{"compound": "ordered Mg0.2Hg0.8O", "space_group": "P1, No. 1", "system": "absolute temperature 300 K", "method": "ML-r2SCAN", "median free path ℓ of the phonons that carry heat [nm]": 11.8}
{"compound": "BaCo2In3", "space_group": "Cmcm, No. 63", "method": "ML-r2SCAN", "transverse sound velocity [km s⁻¹]": 2.12}